# Neural-network predictions (not calculations)

AuC2P12Ti5 (P63/mmc, hexagonal) by ML-r²SCAN => mean linear CTE at 300 K 8.2 ppm/K
CaCoGe (P4/nmm, tetragonal) by ML-r²SCAN => mean linear CTE at 300 K 14.2 ppm/K